Machine-learning estimates, not calculations

Within ML-HSE, a S–Hf defect pair (S<sub>O</sub>–Hf<sub>Zr</sub>) in monoclinic zirconia (space group P2<sub>1</sub>/c) (remark: shallow levels aren't counted) is found to have a transition level (+2/+4) above E<sub>v</sub> of 1.41 eV.
A Sb–S defect pair (Sb<sub>Zr</sub>–S<sub>O</sub>) in ordered Hf<sub>0.5</sub>Zr<sub>0.5</sub>O<sub>2</sub> (space group Pc) (modeled as an ordered alloy) was studied in surrogate HSE (remark: shallow levels aren't counted), where its double acceptor level (-2/-1) above E<sub>v</sub> equals 5.28 eV.
A Co–S defect pair (Co<sub>i</sub>–S<sub>Si</sub>) in Si (silicon) was studied in ML-HSE (remark: shallow levels aren't counted), where its donor level (0/+1) above E<sub>v</sub> equals 1.01 eV.
Within estimated HSE, a La–Cl defect pair (La<sub>Al</sub>–Cl<sub>N</sub>) in AlN (aluminum nitride) (remark: shallow levels aren't counted) is found to have a donor level (0/+1) above E<sub>v</sub> of 4.73 eV.
Within ML-estimated HSE, N on O's site next to Na on Ga's site in β-Ga2O3 (space group C2/m) (remark: shallow levels aren't counted) is found to have a double donor level (+1/+2) above E<sub>v</sub> of 1.65 eV.
Within ML-predicted HSE, a Nb–Mn defect pair (Nb<sub>Hf</sub>–Mn<sub>Hf</sub>) in monoclinic hafnium oxide (remark: shallow levels aren't counted) is found to have an acceptor level (-1/0) above E<sub>v</sub> of 2.51 eV.
Within ML-HSE, a Li–Hf defect pair (Li<sub>i</sub>–Hf<sub>Al</sub>) in alpha-alumina (remark: shallow levels aren't counted) is found to have a donor level (0/+1) above E<sub>v</sub> of 6.17 eV.
Within ML-HSE, Cl on Si's site next to F on C's site in 4H-SiC (space group P63mc) (remark: shallow levels aren't counted) is found to have an acceptor level (-1/0) above E<sub>v</sub> of 2.63 eV.
A Cr–O defect pair (Cr<sub>i</sub>–O<sub>C</sub>) in diamond (carbon) was studied in ML-estimated HSE (remark: shallow levels aren't counted), where its double donor level (+1/+2) above E<sub>v</sub> equals 0.52 eV.
Pd on Ge's site next to Sn on Ge's site in diamond-cubic Ge (space group Fd-3m) was studied in ML-predicted HSE (remark: shallow levels aren't counted), where its acceptor level (-1/0) above E<sub>v</sub> equals 0.46 eV.